C4H9NO3 (P212121) by ML-HSE06 → estimated lowest direct bandgap including spin-orbit interaction 6.80 eV
MoNSeO7 (P1) by ML-HSE06 → estimated lowest direct bandgap including spin-orbit interaction 3.21 eV
monoclinic SnMgAs2O7 (P2_1/c, no. 14) by ML-r2SCAN → estimated lowest direct bandgap including spin-orbit interaction 3.58 eV
monoclinic HgLuLiBaCl6 (P2, no. 3) by ML-HSE06 → estimated lowest direct bandgap including spin-orbit interaction 4.19 eV
orthorhombic PbMgYO5H (Pnma, no. 62) by ML-r2SCAN → estimated lowest direct bandgap including spin-orbit interaction 2.36 eV
monoclinic Tl2RbFr3F6 (C2/m, no. 12) by ML-HSE06 → estimated lowest direct bandgap including spin-orbit interaction 4.83 eV
cubic SnPdTi (F-43m, no. 216) by ML-HSE06 → estimated lowest direct bandgap including spin-orbit interaction 1.45 eV
triclinic C6H6B4O3Ti (P-1, no. 2) by ML-HSE06 → estimated lowest direct bandgap including spin-orbit interaction 3.00 eV
rhombohedral GeIn2Se4 (R-3m, no. 166) by ML-HSE06 → estimated lowest direct bandgap including spin-orbit interaction 1.07 eV
orthorhombic MnMg2Rb18Se12 (Pmm2, no. 25) by ML-r²SCAN+rVV10 → estimated lowest direct bandgap including spin-orbit interaction 1.39 eV
rhombohedral Mn8TeSeO6 (R3, no. 146) by ML-HSE06 → estimated lowest direct bandgap including spin-orbit interaction 1.86 eV
In4SiSb2Te (I-42m) by ML-HSE06 → estimated lowest direct bandgap including spin-orbit interaction 0.43 eV
monoclinic C8H12I2 (C2/c, no. 15) by ML-HSE06 → estimated lowest direct bandgap including spin-orbit interaction 4.05 eV
trigonal ZnTlAgF6 (P-31c, no. 163) by ML-HSE06 → estimated lowest direct bandgap including spin-orbit interaction 2.16 eV
orthorhombic BiWTlO6 (Ima2, no. 46) by ML-HSE06 → estimated lowest direct bandgap including spin-orbit interaction 3.05 eV
monoclinic MoV2HfSrO11 (Cc, no. 9) by ML-HSE06 → estimated lowest direct bandgap including spin-orbit interaction 4.19 eV
CaBiRuO6 (P-31c) by ML-HSE06 → estimated lowest direct bandgap including spin-orbit interaction 2.06 eV
monoclinic Ga2PbI2Br2 (C2, no. 5) by ML-r²SCAN+rVV10 → estimated lowest direct bandgap including spin-orbit interaction 1.75 eV
Tl2SiO3 (C2/m) by ML-r²SCAN+rVV10 → estimated lowest direct bandgap including spin-orbit interaction 2.51 eV
triclinic AlAuTe2 (P1, no. 1) by ML-HSE06 → estimated lowest direct bandgap including spin-orbit interaction 1.61 eV
cubic Al2RuTi (F-43m, no. 216) by ML-HSE06 → estimated lowest direct bandgap including spin-orbit interaction 1.28 eV
tetragonal PtFr2H6 (P-42m, no. 111) by ML-HSE06 → estimated lowest direct bandgap including spin-orbit interaction 4.59 eV
BaGa6Te10 (Ama2) by ML-r²SCAN+rVV10 → estimated lowest direct bandgap including spin-orbit interaction 1.10 eV
hexagonal CdRbSb (P6_3/mmc, no. 194) by ML-HSE06 → estimated lowest direct bandgap including spin-orbit interaction 0.51 eV